Output of a DFT surrogate for real and hypothetical materials:

[ML-r2SCAN+rVV10 shifted to the HSE06 gap] B16H13BrOSe (Cc): long-wavelength birefringence = 0.10
[ML-r2SCAN+U shifted to the HSE06 gap] Ba3ZnU2O9 (P-1): long-wavelength birefringence = 0.018
[ML-r2SCAN+rVV10 shifted to the HSE06 gap] C28H22N2O18Y2 (P-1): long-wavelength birefringence = 0.3
[ML-r2SCAN shifted to the HSE06 gap] Y6CrSi2S14 (P1): long-wavelength birefringence = 0.06
[ML-r2SCAN shifted to the HSE06 gap] La11VTeSe4O14 (C2/c): long-wavelength birefringence = 0.14
[ML-r2SCAN+U shifted to the HSE06 gap] MgMnCr(SO4)2F2 (P1): long-wavelength birefringence = 0.04
[ML-r2SCAN+rVV10 shifted to the HSE06 gap] LaYGaN3 (C2/c): long-wavelength birefringence = 0.10
[ML-r2SCAN+rVV10 shifted to the HSE06 gap] RaSn2Br6 (C2/m): long-wavelength birefringence = 0.11
[ML-r2SCAN shifted to the HSE06 gap] Ni2CuMgSb2F14 (P-1): long-wavelength birefringence = 0.06
[ML-r2SCAN shifted to the HSE06 gap] PuTi2O6 (C2/m): long-wavelength birefringence = 0.11
[ML-r2SCAN shifted to the HSE06 gap] Cs2SiH5F (I4mm): long-wavelength birefringence = 0.023
[ML-r2SCAN shifted to the HSE06 gap] Sc4Sn3O12 (P1): long-wavelength birefringence = 0.03
[ML-r2SCAN shifted to the HSE06 gap] TlAgSeSF10 (P-1): long-wavelength birefringence = 0.13
[ML-r2SCAN shifted to the HSE06 gap] BiGd(SeO3)3 (P212121): long-wavelength birefringence = 0.04
[ML-r2SCAN+rVV10 shifted to the HSE06 gap] BaMg2ZnCdSe5 (P-1): long-wavelength birefringence = 0.06
[ML-r2SCAN+rVV10 shifted to the HSE06 gap] RbAgBiBr6 (C2): long-wavelength birefringence = 0.4
[ML-r2SCAN+rVV10 shifted to the HSE06 gap] C14H12Cl2Ge2 (P21/c): long-wavelength birefringence = 0.13
[ML-r2SCAN+rVV10 shifted to the HSE06 gap] Na2In2TeSe3 (C2): long-wavelength birefringence = 0.07
[ML-r2SCAN+rVV10 shifted to the HSE06 gap] Sr3Mg21As16 (P1): long-wavelength birefringence = 0.05
[ML-r2SCAN shifted to the HSE06 gap] Co2Ti3P6TeO24 (P-1): long-wavelength birefringence = 0.12
[ML-r2SCAN+rVV10 shifted to the HSE06 gap] Cs2Na3EuI5Cl8 (C2): long-wavelength birefringence = 0.5
[ML-r2SCAN shifted to the HSE06 gap] SrTiGaF9 (R-3m): long-wavelength birefringence = 0.017
[ML-r2SCAN shifted to the HSE06 gap] Na3RhF6 (P21/c): long-wavelength birefringence = 0.007
[ML-r2SCAN+U shifted to the HSE06 gap] Ca2ScCrO6 (P21/c): long-wavelength birefringence = 0.11
[ML-r2SCAN shifted to the HSE06 gap] La2SrB10O19 (C2): long-wavelength birefringence = 0.04
[ML-r2SCAN+rVV10 shifted to the HSE06 gap] CsCaAsS4 (P21/m): long-wavelength birefringence = 0.06
[ML-r2SCAN+rVV10 shifted to the HSE06 gap] C14H24Au2O18 (P-1): long-wavelength birefringence = 0.3
[ML-r2SCAN+rVV10 shifted to the HSE06 gap] C11H16ClN3O6S2 (P-1): long-wavelength birefringence = 0.25
[ML-r2SCAN+rVV10 shifted to the HSE06 gap] Sc5Ga4B6H30Se6S4 (C2/c): long-wavelength birefringence = 0.13
[ML-r2SCAN+U+rVV10 shifted to the HSE06 gap] WP5O15 (P2): long-wavelength birefringence = 0.07
[ML-r2SCAN+rVV10 shifted to the HSE06 gap] C5H4Br2Cu3N3 (P21/m): long-wavelength birefringence = 0.3
[ML-r2SCAN+U shifted to the HSE06 gap] Ru3W(PO4)6 (R3): long-wavelength birefringence = 0.04